Approximate values: calculated results with some random noise added.

With the approximate HSE06 functional, the (+/2+) double donor level below the conduction band for the nitrogen–iron complex (N_O–Fe_Ga) in beta-Ga2O3 (remark: Fe_Ga–N_O(+2) has rearranged away from the named sites; the host may rearrange around Fe_Ga–N_O(+2)) works out to about 3.08 eV.
Modelling the zinc–tin complex (Zn_Si–Sn_Si) in Si with approximate HSE06, one finds that the (2−/−) double acceptor level below the conduction band is about -0.4 eV.
Approximate HSE06 puts the (2−/0) transition level below the conduction band for S on O's site next to a vacancy of O in monoclinic HfO2 (P21/c) (remark: a level of S_O–v_O may be missing) at 0.4 eV.
When the sodium–carbon complex (Na_i–C_Si) in α-quartz O2Si (P3_221, trigonal) (remark: C_Si–Na_i can rearrange into a lower defect) is treated with approximate HSE06, the (+/2+) double donor level below the conduction band is 7.88 eV.
What does approximate HSE06 give for the (2−/−) double acceptor level below the conduction band of the hydrogen–titanium complex (H_i–Ti_Si) in β-N4Si3? 1.1 eV.
